Neither calculated nor measured, every value below is a machine-learned model's estimate of what the named method would find. Some random noise has been added.

Modelling one Te atom in place of a host Si atom at the interface that SiGe(001) forms with NiGe (MnP type) (remark: an idealized interface) with ML-predicted r2SCAN, one finds that the segregation energy (final minus initial energy as the dopant leaves the semiconductor interior for the best interface site) is -2.32 eV.
[ML-predicted r2SCAN] The interface segregation energy (referenced to the dopant inside the semiconductor, negative if the best interface site attracts it) for an interstitial C atom at the junction of TaB2 and SiGe(110) (remark: an idealized interface) is -2.49 eV.
For a system consisting of W at an interstitial site at the boundary between Si(001) and a film of ErAs (remark: an idealized interface), the ML-predicted r2SCAN segregation energy (dopant energy at the best interface site minus that inside the semiconductor) is -1.63 eV.
Method: ML-predicted r2SCAN; property: segregation energy per dopant atom; structure: Ti at an interstitial site at the junction of YNi (relaxed from COD 2106095) and Si(001) (remark: an idealized interface); value: -2.3 eV.
